Machine-learning estimates, not calculations

With ML-predicted HSE06, we obtain for a Fe interstitial beside a N_Ge substitution in Ge-I a binding energy for E_F pinned at the conduction band's bottom of 1.13 eV.
With ML-estimated HSE06, we obtain for a nearest-neighbor pair of interstitial N and P on the Se site in zinc-blende ZnSe [F-43m] a pair binding energy for a Fermi level at the valence band's top of 1.57 eV.
Calculations on Li replacing a Hf atom paired with a Cu_i interstitial in monoclinic HfO2 with ML-estimated HSE06 yield a fixed-charge binding energy for Li_Hf(-2) + Cu_i(+2) → Li_Hf–Cu_i(0) of 2.95 eV.
With surrogate r2SCAN, we obtain for the +1 state of the As interstitial in GeO2 [P42/mnm] (rutile) an energy barrier for diffusion (excluding formation) of 0.99 eV.
Calculations on Cl on the O sublattice and Li on the Zr sublattice side by side in monoclinic ZrO2 with surrogate HSE06 yield a binding energy (positive if they attract) (Fermi level at mid-gap) of 2.11 eV.
With ML-estimated HSE06, we obtain for Se on the Si site next to interstitial F in diamond cubic Si [Fd-3m] a binding energy at E_F = the conduction band's bottom of 0.84 eV.
Calculations on the 0 state of interstitial Ti atoms in 3C-SiC with ML-estimated r2SCAN yield an energy barrier for diffusion (excluding formation) of 2.27 eV.
With ML-HSE06, we obtain for the In-on-Sn substitution and one Te atom in place of a host O atom on neighbouring sites in α-SnO [P4/nmm] a binding energy of the -1 complex of 0.08 eV.
With ML-predicted HSE06, we obtain for Re substituting for Si paired with one Sn atom in place of a host Si atom at nearest-neighbour distance in β-Si3N4 [P63/m] (remark: shallow levels aren't counted) a ε(-1/-2) referenced to the valence band edge of 4.19 eV.
Calculations on the O_N-Be_i complex in wurtzite GaN with ML-estimated HSE06 (remark: shallow levels aren't counted) yield a thermodynamic +3/+1 level above the valence band of 2.56 eV.
With ML-predicted HSE06, we obtain for a Ni atom at an interstitial site beside In substituting for Zn in wurtzite ZnO [P63mc] a binding energy for E_F pinned at mid-gap of -0.59 eV.
Calculations on a nearest-neighbor pair of germanium substituting for aluminum and chlorine replacing an oxygen atom in α-Al2O3 with ML-predicted HSE06 (remark: shallow levels aren't counted) yield a 0/-1 level, VBM-referenced of 7.09 eV.
Calculations on Sb on interstitial sites with charge -1 in Y3Al5O12 (garnet) with ML-r2SCAN yield a kinetic barrier to long-range diffusion of 0.72 eV.
With surrogate HSE06, we obtain for a Ge_Al substitution next to Sb on the Al site in wurtzite AlN a pair binding energy for a Fermi level at mid-gap of -1.07 eV.
Calculations on mobile interstitial Ca with charge +2 in MoS2 [P63/mmc] (bulk 2H) with ML-estimated r2SCAN yield a migration enthalpy of 1.37 eV.
With ML-HSE06, we obtain for F at an O site paired with Sb in place of one Zr atom in Hf0.5Zr0.5O2 in hafnia's polar orthorhombic form, with Hf and Zr in alternate (001) planes (remark: shallow levels aren't counted) a depth of the +2/0 level below the CBM of 1.94 eV.
With surrogate HSE06, we obtain for Ga occupying one Zn site in the first coordination shell of one Na atom in place of a host Zn atom in InGaZnO4 [P2/m] (an ordered alloy) a binding energy in the neutral charge state of 3.04 eV.
With ML-predicted HSE06, we obtain for the S_O-Si_O pair in bixbyite In2O3 a binding energy (Fermi level at the conduction band's bottom) of 0.71 eV.
Calculations on a complex of a single Sb atom replacing Y and a single Cd atom replacing Y at nearest-neighbour separation in cubic Y2O3 [Ia-3] with ML-predicted HSE06 yield a binding energy for E_F pinned at the conduction band's bottom of -0.54 eV.
Calculations on substitutional Se on the O site paired with Mg substituting for Ti at nearest-neighbour distance in rutile TiO2 [P42/mnm] with ML-predicted HSE06 yield a binding energy (positive if they attract) (Mg_Ti(-2) + Se_O(+4) → Mg_Ti–Se_O(+2)) of 0.84 eV.
Calculations on the V_O defect as a nearest neighbour of the As-on-O substitution in rhombohedral LaAlO3 [R-3c] with ML-predicted HSE06 yield a binding energy with the Fermi level at the conduction band's bottom of 0.6 eV.
With ML-estimated HSE06, we obtain for Zr on Ge's site next to interstitial Fe in zinc-blende SiGe [F-43m] (an ordered alloy) a E_B (neutral) of 0.31 eV.
With ML-HSE06, we obtain for the Fe_Ga-Zn_Ga complex in zinc-blende GaAs a complex binding energy for total charge -2 of -0.3 eV.
With surrogate HSE06, we obtain for the B_Mg-Y_Mg complex in rock-salt MgO (remark: shallow levels aren't counted) a -1/-2 thermodynamic level below the CBM of 0.15 eV.
Calculations on a complex of an interstitial Fe atom and Cd on the In sublattice at nearest-neighbour separation in zinc-blende InP with estimated HSE06 (remark: shallow levels aren't counted) yield a location of ε(+1/0) above the valence band edge of 0.58 eV.
Calculations on the Ba_Sn-V_Sn pair in rutile SnO2 [P42/mnm] with ML-estimated HSE06 (remark: shallow levels aren't counted) yield a -1/-2 transition level relative to the CBM (downward) of 1.04 eV.
With ML-estimated HSE06, we obtain for a complex of Sc occupying one Hf site and substitutional Na on the Si site at nearest-neighbour separation in zircon-type HfSiO4 (remark: shallow levels aren't counted) a ε(+2/+1) above the valence band maximum of 0.1 eV.
Calculations on vacancy-mediated Te_C (V_C partner) in charge state +2 in C [Fd-3m] (diamond-cubic) with ML-estimated HSE06 yield a migration energy of 11.12 eV.
Calculations on a complex of Ge in place of one Si atom and a missing Si atom in sinoite (Si2N2O) with ML-HSE06 (remark: shallow levels aren't counted) yield a -3/-4 level, VBM-referenced of 4.4 eV.
Calculations on the nearest-neighbour pair of the Cu-on-W substitution and one Cu atom in an interstitial position in 2H-WSe2 [P63/mmc] with ML-HSE06 yield a binding energy of the complex formed via Cu_W(-3) + Cu_i(+1) → Cu_W–Cu_i(-2) of 1.48 eV.
Calculations on Li atom at an interstitial site [+1] in In0.5Ga0.5As, with In and Ga in alternate (001) planes (the real alloy is mostly random) with ML-predicted HSE06 yield a hopping barrier for long-range diffusion of 0.52 eV.
Calculations on a vanadium interstitial defect neighboring the Ga self-interstitial in β-gallium(III) oxide with surrogate HSE06 hybrid DFT yield a binding energy Eb for Gaᵢ (q = +1) + vanadiumᵢ (q = +1) ⇌ (Gaᵢ-vanadiumᵢ) (q = +2) (positive = bound) of 0.52 eV.